Approximate values: calculated results with some random noise added.

In this work, the ΔE_seg (In0.5Al0.5As bulk → interface) for Zn substituting for Al or In at the In0.5Al0.5As/InP(001) interface (sheet concentration of 1.43×10¹⁴ atoms/cm²) at the approximate DFT-HSE06 level is about -0.08 eV.
With exchange and correlation described by approximate r2SCAN (Ansatz, on a learned potential's structure, mesh ang: 24), the segregation energy per defect for W Σ3(112) with substitutional Si at the expanded GB site is about -0.2 eV.
Result for a KErTe2(10-14) [R-3m]/HgCdTe2(001) [P-4m2] [zincblende (100)] heterostructure (remark: 4f levels left out), approximate r2SCAN+rVV10 with HSE06 band edges level, barrier height for electrons going from HgCdTe2 to KErTe2: about 1.5 eV.
Within approximate r2SCAN+rVV10 with HSE06 band edges, the barrier height for electrons going from In2Se3-down to BiI3 for monolayer bismuth triiodide stacked on monolayer In2Se3-down comes to about -0.73 eV.
